Compound; Functional; Remark; Electron Schottky barrier [eV]
Ru7B3(10-10)/Bi2GeTe4(0001) interface, lattice match 2; ML-r²SCAN+rVV10 with HSE06 band edges; this method failed a lab check; -0.2